Neural-network predictions for possibly hypothetical materials (not first-principles results)

Task: estimate the ML-DFT (r2SCAN) result for orthorhombic barium vanadium phosphide (Ba₄V₂P₃) (#62).
Answer: predicted band gap 0.0 eV

Task: estimate the ML-r2SCAN+rVV10 result for orthorhombic Au₂O(SeO₃)₂ (#32).
Answer: predicted band gap 1.7 eV

Task: estimate the ML-DFT (r2SCAN) result for CaCe2ZnS5 (I4/mcm).
Answer: predicted band gap 0.4 eV

Q: What does ML-r2SCAN+U give for monoclinic K₆Pu₃In₆Ni₅O₃₀ (#13)?
A: The predicted band gap is 0.5 eV.